Pt4Zn3 (space group P4/nmm) by ML-r2SCAN, quasi-harmonic to first order -> r2SCAN-calculated average linear thermal expansivity at T = 300 K 11.6 ppm/K